Calculated results with some random noise added

[approximate HSE06] BN (space group F-43m), C on N's site next to S on N's site: E(1+/0) - E_VBM = 0.29 eV
[approximate HSE06] 4H-silicon carbide, complex of a substitutional P impurity at the Si site and a substitutional B impurity at the C site (PSi–BC): E(1+/0) - E_VBM = -0.73 eV
[approximate HSE06] wurtzite gallium nitride (space group P6₃mc), complex of a Ga vacancy and a substitutional As impurity at the N site (VGa–AsN) (remark: As_N–v_Ga can rearrange into a lower defect): E(1−/2−) - E_VBM = 2.63 eV
[approximate HSE06] 2H-molybdenum disulfide (space group P6₃/mmc), complex of a S vacancy and a substitutional Se impurity at the S site (VS–SeS) (remark: Se_S–v_S(-1) has its parts in two layers; at or just beyond a band edge in HSE06): E(1−/2−) - E_VBM = 1.28 eV
[approximate HSE06] diamond cubic silicon (space group Fd3̄m), complex of an interstitial N atom and a substitutional C atom (Nᵢ–C_Si): E(1+/0) - E_VBM = 0.55 eV
[approximate HSE06] cubic diamond (carbon), complex of a substitutional Be atom and a substitutional As atom (BeC–AsC): E(1+/0) - E_VBM = 1.06 eV
[approximate HSE06] diamond-cubic germanium, complex of a substitutional N atom and a substitutional B atom (NGe–BGe): E(1−/3−) - E_VBM = 1.25 eV
[approximate HSE06] wurtzite zinc oxide (space group P6₃mc), substitutional N impurity at the O site (NO) (remark: the host may rearrange around N_O(+3)): E(3+/0) - E_VBM = 1.2 eV
[approximate HSE06] wurtzite AlN (space group P63mc), B on Al's site next to C on N's site: E(2+/0) - E_VBM = 0.59 eV
[approximate HSE06] m-hafnium oxide, complex of a substitutional Zr impurity at the Hf site and a substitutional Si impurity at the Hf site (ZrHf–SiHf): E(1+/0) - E_VBM = 0.99 eV
[approximate HSE06] c-indium oxide, complex of a substitutional Sn impurity at the In site and a substitutional Mg impurity at the In site (SnIn–MgIn): E(1+/0) - E_VBM = 0.11 eV
[approximate HSE06] alpha-quartz silica (space group P3₂21), complex of a substitutional F impurity at the O site and a substitutional As impurity at the Si site (FO–AsSi): E(2+/0) - E_VBM = 2.05 eV
[approximate HSE06] antiferrodistortive strontium titanate, complex of an O vacancy and a substitutional Mg impurity at the Ti site (VO–MgTi) (remark: sensitive to the host's soft mode; the perfect host can distort, which the reference lacks; the host may rearrange around Mg_Ti–v_O(+2)): E(2+/0) - E_VBM = 1.37 eV
[approximate HSE06] cubic yttrium oxide, complex of a substitutional Si impurity at the Y site and a substitutional F impurity at the O site (SiY–FO): E(2+/0) - E_VBM = 3.97 eV
[approximate HSE06] magnesium oxide (MgO) (space group Fm3̄m), complex of a substitutional Li impurity at the Mg site and a substitutional Li impurity at the Mg site (LiMg–LiMg): E(1−/2−) - E_VBM = 1.03 eV
[approximate HSE06] 3C-gallium phosphide, complex of a substitutional Te impurity at the P site and a substitutional Si impurity at the Ga site (TeP–SiGa): E(2+/0) - E_VBM = 1.52 eV
[approximate HSE06] β-silicon nitride, complex of a Si vacancy and a substitutional Ge impurity at the Si site (VSi–GeSi) (remark: Ge_Si–v_Si can rearrange into a lower defect): E(1−/2−) - E_VBM = 1.4 eV
[approximate HSE06] hexagonal lanthanum oxide (space group P3̄m1), complex of a substitutional Ge impurity at the La site and a substitutional Ge impurity at the La site (GeLa–GeLa): E(2+/0) - E_VBM = 2.83 eV
[approximate HSE06] rhombohedral perovskite lanthanum aluminate, complex of a substitutional Sr impurity at the La site and a substitutional N impurity at the O site (SrLa–NO) (remark: N_O–Sr_La(+5) may not be converged): E(5+/3+) - E_VBM = 0.62 eV
[approximate HSE06] α-Al2O3 (space group R-3c), Ca on Al's site next to Ti on Al's site: E(2+/1+) - E_VBM = 0.26 eV
[approximate HSE06] baddeleyite (zirconia), complex of a substitutional Sc impurity at the Zr site and a substitutional Hf impurity at the Zr site (ScZr–HfZr): E(2+/0) - E_VBM = 0.01 eV
[approximate HSE06] tetragonal germanium dioxide, complex of a substitutional N impurity at the O site and a substitutional Ga impurity at the Ge site (NO–GaGe): E(1−/2−) - E_VBM = 3.05 eV
[approximate HSE06] β-Ga2O3 (space group C2/m), In on Ga's site next to interstitial Ga: E(3+/1+) - E_VBM = 3.24 eV
[approximate HSE06] zinc-blende CdTe (space group F-43m), Ga on Cd's site next to In on Cd's site: E(2+/0) - E_VBM = 1.47 eV
[approximate HSE06] zircon (ZrSiO₄), complex of an O vacancy and a substitutional La impurity at the Zr site (VO–LaZr): E(1−/2−) - E_VBM = 5.68 eV
[approximate HSE06] HfZrO4 (space group Pc), N on O's site next to Ta on Hf's site, an ordered alloy: E(0/1−) - E_VBM = 5.01 eV
[approximate HSE06] 2H-WS2 (space group P63/mmc), vacancy of S next to a vacancy of S: E(0/1−) - E_VBM = 1.22 eV